A fitted model's guesses for known or invented materials (not calculations).

monoclinic NiZr5Se8 (P2/m, No. 10)
functional: ML-r2SCAN meta-GGA
mean phonon frequency: 152 cm-1

orthorhombic Zn9Cd3Sb4N4 (Pmmm, No. 47)
functional: ML-r2SCAN meta-GGA
mean phonon frequency: 187 cm-1

tetragonal Ag2FeInS4 (I-42m, No. 121)
functional: ML-r2SCAN meta-GGA
mean phonon frequency: 179 cm-1

cubic MgMnCr4O8 (F-43m, No. 216)
functional: ML-r2SCAN+U
mean phonon frequency: 408 cm-1

triclinic AlAsSe2S2 (P1, No. 1)
functional: ML-r2SCAN+rVV10
mean phonon frequency: 214 cm-1

hexagonal Ti6Si2S (P-62m, No. 189)
functional: ML-r2SCAN+rVV10
mean phonon frequency: 269 cm-1

monoclinic SrGaF5 (P2/c, No. 13)
functional: ML-r2SCAN meta-GGA
mean phonon frequency: 274 cm-1

cubic Ba2AgF6 (Fm-3m, No. 225)
functional: ML-r2SCAN+U
mean phonon frequency: 180 cm-1

monoclinic CaVO2(AsO4) (P21/c, No. 14)
functional: ML-r2SCAN meta-GGA
mean phonon frequency: 407 cm-1

monoclinic AuCrPo4 (P2/m, No. 10)
functional: ML-r2SCAN meta-GGA
mean phonon frequency: 95 cm-1

rhombohedral NaSr3Be3(BO3)3F4 (R3m, No. 160)
functional: ML-r2SCAN meta-GGA
mean phonon frequency: 489 cm-1

rhombohedral In7CaF12 (R-3, No. 148)
functional: ML-r2SCAN+U
mean phonon frequency: 172 cm-1